This document contains no calculations or measurements, only machine-learned estimates of what each named method would give. Some random noise has been added.

For the 1NN complex of the Mo vacancy with the V_Se defect in monolayer MoSe2, the ML-HSE06 defect binding energy (pair and separate parts all uncharged, positive means bound) is 2.6 eV.
With the ML-HSE06 functional, the trapping energy (energy released when the neutral cluster binds one more neutral interstitial) for an interstitial F atom trapped by a cluster of two P substituted next to a vacancy in Ge works out to 1.69 eV.
If ML-r2SCAN is used for a single Fe interstitial at an interface site in the Nb3Sn/Si(001) stack (remark: an idealized interface), the resulting segregation energy per dopant atom is about -2.34 eV.
Evaluating the relaxed separation work (lower of the values for leaving the impurity on the film or on the substrate) for Bi(0001) deposited over 6.7e14 F atoms per square centimetre on LaB6(111) (calcium hexaboride structure) (remark: not checked against measurements) with ML-r2SCAN gives about 0.3 J/m2.
With the ML-r2SCAN functional, the work of separation (relaxed separated slabs minus the joined interface, per unit area, with the impurity on its preferred side) for the TiAl(101)/Al-ended V2AlC(0001) (211 MAX structure) interface after the addition of F at 0.86 monolayer coverage (remark: not checked against measurements) works out to 0.4 J/m².
